Surrogate-model predictions

According to ML-estimated HSE06, interstitial Co next to interstitial N in rock-salt MgO (remark: shallow levels aren't counted) has a thermodynamic charge transition level (+1/0) from the valence band of 3.56 eV.